Approximate values: calculated results with some random noise added.

The predicted Schottky barrier to the conduction band for a Mo₃Si/Si(001) stack, with interfacial Zn (remark: this method failed its lab check), using approximate r²SCAN with HSE06 band edges, is about 0.30 eV.
Next is As on N's site next to Li on Ga's site in wurtzite GaN (P63mc) (remark: As_N–Li_Ga can rearrange into a lower defect), where approximate r²SCAN puts the lowest energy found at a separation of 3.74 Å relative to the nearest-neighbor pair (charge state -2) at 0.3 eV.
Applied to a phosphorus–indium divacancy (V_P–V_In) in zinc-blende InP (F4̄3m), approximate r²SCAN gives the (0/+) charge transition level above the VBM as -0.14 eV.
Approximate HSE06 predicts the binding energy Eb (neutral pair from neutral constituents, positive = bound) for a S–F defect pair (S_N–F_N) in wurtzite GaN to be 1.45 eV.
At the approximate HSE06 level, the binding energy Eb (neutral pair from neutral constituents, positive = bound) for Bi on Si's site next to interstitial N in diamond cubic Si (Fd-3m) is about 1.4 eV.
For hexagonal NiAs(101̄0) on hexagonal Pt₂Ge(101̄0), the W_sep expected from approximate r²SCAN+rVV10 is about 1.79 J m⁻².
If approximate r²SCAN is used for a Sn–In defect pair (Sn_Si–In_Si) in Si-I, the resulting lowest energy found at a separation of 5.45 Å relative to the nearest-neighbor pair (charge state -1) is about -0.02 eV.
